## amorphous Si43Sc34Al23 oxide
ML-r2SCAN results
remark: a learned potential made the glass
formation energy: -3.21 eV/atom

## amorphous Sb76Sc24 oxynitride with 9% N
ML-r2SCAN results
remark: a learned potential made the glass
formation energy: -1.95 eV/atom

## Si24.6Sr11.3Ta4.4O35.8N23.9 glass
ML-r2SCAN results
remark: a learned potential made the glass
formation energy: -2.25 eV/atom

## GeSiAsTeSe glass (atomic ratio Ge:Si:As:Te:Se = 5:13:32:26:24)
ML-r2SCAN+D3 results
remark: a learned potential made the glass
formation energy: -0.04 eV/atom

## GeSbTeSe glass (atomic ratio Ge:Sb:Te:Se = 34:12:18:36)
ML-r2SCAN+D3 results
remark: a learned potential made the glass
formation energy: -0.07 eV/atom

## Si34.1Mg3O46.6N16.4 glass
ML-r2SCAN results
remark: a learned potential made the glass
formation energy: -2.33 eV/atom

## Si19.2Al10.5Y6.5O63.8 glass
ML-r2SCAN results
remark: a learned potential made the glass
formation energy: -3.13 eV/atom

## GaSeS glass (atomic ratio Ga:Se:S = 6:45:49)
ML-r2SCAN+D3 results
remark: a learned potential made the glass
formation energy: 0.00 eV/atom

## Si18.8Y17.4O63.8 glass
ML-r2SCAN results
remark: a learned potential made the glass
formation energy: -3.35 eV/atom

## amorphous Al/Ti-doped SiO2 (6 cation % Al and 4 cation % Ti)
ML-r2SCAN results
remark: a learned potential made the glass
formation energy: -2.94 eV/atom

## Si23.9Sc6Al5.3O64.8 glass
ML-r2SCAN results
remark: a learned potential made the glass
formation energy: -3.05 eV/atom

## amorphous Sb24Si8S20Se48
ML-r2SCAN+D3 results
remark: a learned potential made the glass
formation energy: -0.24 eV/atom

## amorphous Si54Mg37Ti9 oxide
ML-r2SCAN results
remark: a learned potential made the glass
formation energy: -2.94 eV/atom

## La24.1Si11.2Al4.8O47.9N12 glass
ML-r2SCAN results
remark: a learned potential made the glass
formation energy: -3.01 eV/atom

## GaSbSe glass (atomic ratio Ga:Sb:Se = 27:20:53)
ML-r2SCAN+D3 results
remark: a learned potential made the glass
formation energy: -0.41 eV/atom

## GeSbSe glass (atomic ratio Ge:Sb:Se = 20:26:54)
ML-r2SCAN+D3 results
remark: a learned potential made the glass
formation energy: -0.14 eV/atom

## GeAsSe glass (atomic ratio Ge:As:Se = 28:21:51)
ML-r2SCAN+D3 results
remark: a learned potential made the glass
formation energy: -0.10 eV/atom

## Ge27Sr7.7Mg1.8O63.5 glass
ML-r2SCAN results
remark: a learned potential made the glass
formation energy: -2.35 eV/atom

## amorphous As90La6Ta4 oxynitride with 6% N
ML-r2SCAN results
remark: a learned potential made the glass
formation energy: -1.88 eV/atom

## amorphous Se19Si12S69
ML-r2SCAN+D3 results
remark: a learned potential made the glass
formation energy: -0.16 eV/atom

## amorphous Ge32As11Te57
ML-r2SCAN+D3 results
remark: a learned potential made the glass
formation energy: 0.07 eV/atom

## amorphous Ti69Mg21Ta10 oxide
ML-r2SCAN results
remark: a learned potential made the glass
formation energy: -2.80 eV/atom

## La21.9Ga12.5Ti4.7O60.9 glass
ML-r2SCAN results
remark: a learned potential made the glass
formation energy: -3.13 eV/atom

## Si21.7Al12.1La1.8O64.3 glass
ML-r2SCAN results
remark: a learned potential made the glass
formation energy: -3.01 eV/atom